The following values are all machine-learning estimates of the named functional's results, rather than calculations or measurements. Some random noise has been added.

Property: complex binding energy (positive = bound) for neutral defects; system: the H-Se pair (HTe–SeTe) in zinc telluride (No. 216); ML-predicted HSE06 value: about 0.1 eV.
Note on the Li-Sc pair (Li_i–Sc_La) in rhombohedral LaAlO3 (R-3c, no. 167): complex binding energy (neutral pair from neutral constituents, isolated defects minus complex) with ML-predicted HSE06 is 2.1 eV.
Our ML-predicted HSE06 estimate of the complex binding energy for neutral pair from neutral constituents (positive if bound) for hydrogen replacing oxygen complexed with a chlorine interstitial in disilicon dinitride oxide (Si2N2O) (#36) is about 2.19 eV.
Checked the ML-predicted HSE06 association energy (energy cost of separating the pair) for neutral pair from neutral constituents for the P_O-P_Cu complex in Cu2O (Pn-3m, no. 224) and got 1.7 eV.
